Crystal  Symmetry  System  Functional  Remark  Ionization potential [eV]
orthorhombic Fe2Ba2O5  #74  (013) slab, from the bulk band edges  ML-HSE06  -  4.55
tetragonal W2RuIn6O18  #136  (110) slab, from the bulk band edges  ML-r2SCAN  -  6.66
K8ZnTl10  P4/nnc  (103) surface, from the bulk band edges  ML-r2SCAN  -  2.38
monoclinic YGdH2O4  #6  (010) slab, from the bulk band edges  ML-r2SCAN  -  5.28
Si2PH5  P21/c  (100) surface, from the bulk band edges  ML-r²SCAN+rVV10  -  6.28
In2GeS4  Pnma  (100) surface, from the bulk band edges  ML-HSE06  -  6.05
cubic MgDy2Se4  #227  (111) slab, from the bulk band edges  ML-r2SCAN  4f levels left out  5.14
trigonal NiB36N36  #156  (11-20) slab, from the bulk band edges  ML-HSE06  -  6.01